Estimates, from a fitted model

# ML-estimated room-temperature thermal conductivity [W/(m K)]; ML-estimated tensile modulus [GPa]
Ca1.008Mg0.984Fe0.005Mn0.0016Li0.0014C2O6, 5.7 118
La2NBr3, 1.36 48.7
copper bismuth oxide (CuBiO2) (Pnma), 1.72 68
cesium lead fluoride (Cs4PbF6), 0.430 23.4
CrGeS3, 3.58 62
barium zirconium telluride (Ba4Zr3Te10), 0.50 50
Cu3Sb4Rh3, 12.9 128
Dy-In-Ga compound DyIn2Ga2, 25.1 66